| Crystal | Space group | Theory | Remark | Result |
|---|---|---|---|---|
| Ga<sub>6</sub>La | P4/mmm, no. 123 | ML-DFT (r2SCAN) | - | Drude plasma energy ħΩ_p 4.56 eV |
| interface between HfW and amorphous SiO<sub>2</sub> | - | ML-DFT (r2SCAN) | a learned potential made the glass | rigid work of separation 3.05 J/m^2 |
| Mn4VGa27Si5Rh16 | R-3m | ML-DFT (r2SCAN) | - | Drude plasma energy ħΩ_p 2.87 eV |
| monoclinic BeSN₂(1 0 0) surface | Pc | ML-DFT (r2SCAN) | - | surface energy γ 0.46 J/m^2 |